formula	method	remark	tensile modulus [GPa]
Hf$_{0.51}$Y$_{0.49}$O$_x$ glass	ML-r2SCAN+rVV10	a learned potential made the glass	131
non-crystalline Fe–Cu–Ta–B (32 at.% Fe, 26 at.% Cu, 26 at.% Ta and 16 at.% B)	ML-r²SCAN	a learned potential made the glass; the modulus is about 15% above a fully relaxed glass's	149